compound & space group & case & theory & remark & result \\
\hline
NbN(100)/single-layer MoSSe (S side down) junction & - & - & ML-r2SCAN+rVV10 with HSE06 band edges & this method failed a lab check & Schottky barrier height for electrons 0.31 eV \\
amorphous Al69Li23Si8 oxide & - & - & ML-DFT-r2SCAN & a learned potential made the glass & static dielectric constant 7.8 \\
ordered Rb₀.₅Na₀.₅LuO₂ & P-6m2 & (20-21)-oriented surface & ML-DFT-r2SCAN & - & E_vac − E_VBM 3.74 eV \\
barium gadolinium hydride (Ba₃GdH₉) & P3m1 & - & ML-DFT-r2SCAN & - & optical dielectric constant calculated with r2SCAN 4.25 \\
BaGeTe3 & Pnma & - & ML-r2SCAN and r2SCAN+rVV10 & - & low-frequency dielectric constant 17.7 \\
lutetium aluminum nitride (Lu₃AlN₄) & Cmm2 & - & ML-DFT-r2SCAN & - & ΔEf -1.80 eV atom⁻¹ \\
intermetallic KZr₈Au₃ & Pmna & - & ML-DFT-r2SCAN & - & shear modulus μ 29.1 GPa \\
beryllium hypophosphite & P4₁2₁2 & (1 0 0)-oriented surface & ML-DFT-r2SCAN & - & surface energy γ 0.23 J m⁻² \\
amorphous Y₂₃Te₇₇ (at.%) & - & - & ML-r2SCAN+rVV10 & a learned potential made the glass & elastic modulus 26.7 GPa \\
Mn5Si2C & I4/mmm & - & ML-DFT-r2SCAN & - & estimated energy band gap 0.00 eV \\
amorphous Te83Cu17 oxide & - & - & ML-r2SCAN+rVV10 & a learned potential made the glass & ρ 5.54 g cm⁻³ \\
InGeF₃ & P2₁ & - & ML-DFT-r2SCAN & - & ε_inf 3.69 \\
rubidium cadmium oxide (Rb₂Cd₂O₃) & P2₁/c & - & ML-DFT-HSE06 & - & estimated energy band gap 1.84 eV \\
barium gallium vanadium oxide (Ba₃₀GaVO₃₂) & P4/mmm & - & ML-r2SCAN+U & - & electron effective mass m* 0.94 mₑ \\
calcium titanium gallium nitride (Ca₂Ti₂GaN₅) & Cmcm & neutral nitrogen vacancy, N-rich & ML-DFT-r2SCAN & - & E_form 1.53 eV \\
TiNi₅P₃Ru₂Rh₆ & Cmcm & - & ML-r2SCAN+rVV10 & - & incompressibility 251 GPa \\